Ca2IrSn8 (space group P4/mmm) by ML-DFT-r2SCAN -> bare Drude plasma energy 3.33 eV
K2Ba4Zn5Sn29 (space group R3m) by ML-r2SCAN+rVV10 -> bare Drude plasma energy 1.68 eV
W4GaGe (space group I422) by ML-DFT-r2SCAN -> bare Drude plasma energy 4.32 eV
Mn2AuS4 (space group Fd-3m) by ML-DFT-r2SCAN -> bare Drude plasma energy 2.37 eV
MgY2Ru2 (space group Immm) by ML-DFT-r2SCAN -> bare Drude plasma energy 3.72 eV
CaSn4 (space group Cmcm) by ML-DFT-r2SCAN -> bare Drude plasma energy 5.93 eV
CaCu2Al3 (space group Cmcm) by ML-DFT-r2SCAN -> bare Drude plasma energy 3.10 eV
LaAu3B2 (space group C2/m) by ML-DFT-r2SCAN -> bare Drude plasma energy 3.82 eV